ML estimates for materials that may not exist

Task: estimate the ML-r2SCAN+rVV10 result for Au(111) on SrF2(110) (fluorite structure) (remark: this method failed a lab check).
Answer: ideal work of separation (W_sep) 0.4 J/m^2

Task: estimate the ML-r2SCAN+rVV10 with HSE06 band edges result for monolayer ZrNCl on TiTe2 (remark: this method failed a lab check).
Answer: Schottky barrier to the conduction band 0.4 eV

Q: What does ML-r2SCAN meta-GGA give for RbAsSeO₆ (P312)?
A: The r2SCAN electronic dielectric constant is 3.0.

Q: What does ML-HSE06 hybrid DFT give for a Fe substitutional on Sb (FeSb) in Hf₃Ni₄Sb₄ (I-42m) (remark: further charges may be stable)?
A: The donor level (0/+) above Ev is 0.0 eV.

Q: What does an ML model of a learned potential give for amorphous Si87Ti13 oxide?
A: The mass density is 2.3 g cm⁻³.

Q: What does ML-r2SCAN+rVV10 give for Ba₃HfNb₄O₁₅ (P4bm)?
A: The G is 72 GPa.

Q: What does ML-r2SCAN+U give for MnVF₄ (P2₁/c)?
A: The predicted VBM–CBM gap is 2.2 eV.

Q: What does ML-HSE06 hybrid DFT give for a-Al₇Ge₁₀Te₇₇Se₆ (remark: a learned potential made the glass)?
A: The predicted E_gap (excl. tail states) is 1.3 eV.

Task: estimate the ML-r2SCAN+rVV10 with HSE06 band edges result for monolayer phosphorene on RuAl(110) (remark: this method failed a lab check).
Answer: Schottky barrier to the conduction band 0.4 eV

Q: What does ML-r2SCAN+rVV10 give for the Mg₂CdBe₂S₅(010) surface (Imm2)?
A: The E_vac − E_VBM is 6.4 eV.

Q: What does ML-r2SCAN meta-GGA give for WC in contact with InGaP₂(001)?
A: The specific interfacial energy is 2.1 J/m^2.

Task: estimate the ML-r2SCAN meta-GGA result for a-(SiO₂)₀.₇₂(MgO)₀.₁₉(GeO₂)₀.₀₉ (remark: a learned potential made the glass).
Answer: zero-frequency dielectric constant 5.1

Q: What does ML-r2SCAN meta-GGA give for K3ScGe2O7 (P63/mmc) (temperature: 300)?
A: The r2SCAN-BTE orientationally averaged lattice thermal conductivity at 300 K in the isotopically pure limit is 2.1 W/m-K.

Q: What does ML-r2SCAN+rVV10 give for monolayer antimonene on Ti(10-10)?
A: The work of separation without relaxation is 5.0 J/m^2.

Task: estimate the ML-r2SCAN meta-GGA result for Sr12CaAg10Pt4Au (P-3m1).
Answer: plasma frequency 3.4 eV

Q: What does ML-r2SCAN meta-GGA give for SrPr₂CuO₅ (P4/mbm) (at 300 kelvin)?
A: The phonon thermal conductivity of the isotopically pure crystal is 2.9 W/m-K.

Task: estimate the ML-r2SCAN+rVV10 result for Cd2Sn2AsP3 (C2).
Answer: G 30 GPa

Q: What does ML-r2SCAN+rVV10 with HSE06 band edges give for Ga vacancy in Na3GaSe3 (P21/c) (in the growth that favours it most) (remark: further charges may be stable)?
A: The defect formation energy with EF halfway between the VBM and CBM is 1.3 eV.

Q: What does ML-HSE06+SOC give for the Hg₀.₃₇₅Mg₀.₆₂₅S/In₀.₈₇₅Ga₀.₁₂₅As heterojunction, pseudomorphic on GaAs(001) (remark: this method failed a lab check)?
A: The conduction-band offset (second layer minus the first layer) is -0.2 eV.

Q: What does ML-r2SCAN meta-GGA give for the Y₃AlO₆(100) surface (Cmc2₁)?
A: The E_vac − E_VBM is 4.7 eV.

Task: estimate the ML-r2SCAN+rVV10 with HSE06 band edges result for 1L SnSe₂ in contact with HfSiS (remark: this method failed a lab check).
Answer: Schottky barrier to the conduction band 0.2 eV

Task: estimate the ML-r2SCAN+rVV10 result for Hf₁₈H₂₄N₂O₁₀S₂ (P-1).
Answer: ΔEf -1.5 eV atom⁻¹

Task: estimate the ML-r2SCAN meta-GGA result for LiZr₃Zn₂N (Fd-3m).
Answer: ΔEf -0.7 eV atom⁻¹

Q: What does ML-HSE06+SOC give for In0.5625Al0.4375As0.875Sb0.125/In0.9375Al0.0625As0.3125P0.6875 on InAs(110) (remark: this method failed a lab check)?
A: The valence-band offset (first layer minus the second layer) is 0.2 eV.